Approximate values from a learned model for real and hypothetical materials:

When GaAs0.125Sb0.875/GaAs0.3125Sb0.6875 on GaSb(001) is calculated with ML-HSE06 with spin–orbit coupling (remark: this method failed a lab check), the band offset VBM(GaAs0.125Sb0.875) − VBM(GaAs0.3125Sb0.6875) is 0.02 eV. We ran ML-r²SCAN on amorphous 90.1ZrO2–9.9Nb2O5 (mol%) (remark: a learned potential made the glass) and found that its static relative permittivity is 24.3. We ran ML-r2SCAN+rVV10 with HSE06 band edges on a film of cubic MgSe(100) on rhombohedral LiNbO3(11-20) and found that its band offset VBM(MgSe) − VBM(LiNbO3) is 3.11 eV. When amorphous 78.8HfO2–13.3B2O3–7.9K2O (mol%) is calculated with ML-r²SCAN (remark: a learned potential made the glass), the static relative permittivity is 13.7.